Wherever a method is named below, the value is a machine-learned estimate of what it would give, not a calculation or measurement. Some random noise has been added.

ML-HSE06 puts the defect-pair binding energy (all species neutral, positive for attraction) for Ag at an interstitial site next to a substitutional Be atom in silicon at 1.7 eV.
At the ML-HSE06 level, the defect-pair binding energy for the nearest-neighbour pair of one Zr atom in place of a host Ge atom and Ni occupying one Ge site in Ge (remark: all defects neutral) is about 1.3 eV.
For reference, the ML-HSE06 trap binding energy (last interstitial only, all species neutral, positive if trapped) for a cluster of one Te substituted next to a vacancy in germanium with the F interstitial attached is 1.6 eV.
Note on the Hf_i defect as a nearest neighbour of the B interstitial in silicon: complex binding energy (sum of the two neutral formation energies minus that of the neutral pair) with ML-HSE06 is 2.1 eV.
For an extra Co atom between lattice sites as a nearest neighbour of the H interstitial in SiGe, ordered as zinc blende (the real alloy is random), the ML-HSE06 neutral-pair binding energy is about 1.9 eV.
For the complex binding energy (sum of the two neutral formation energies minus that of the neutral pair) of a defect pair in SiGe (F-43m) with F at a site normally held by Si next to Pt occupying one Si site, ML-HSE06 yields 0.9 eV.
Checked the ML-HSE06 binding energy (neutral pair relative to its separate neutral parts, positive if bound) for the nearest-neighbour pair of Cl occupying one Ge site and a single Ag interstitial in germanium and got 2.3 eV.
Applied to a defect pair in SiGe with P on the Si sublattice next to Zr occupying one Si site, ML-HSE06 gives the binding energy (cost of moving the two defects far apart, all species neutral) as 0.6 eV.
In this work, the pair binding energy for the first-neighbour pair formed by a vacant lattice site and Sr on a host lattice site in germanium (remark: all defects neutral) at the ML-HSE06 level is 2.7 eV.
Evaluating the total binding energy (neutral cluster relative to all its separate neutral parts, positive if bound) for a vacancy with two Ge and two S on neighbouring lattice sites in silicon with ML-HSE06 gives 6.56 eV.
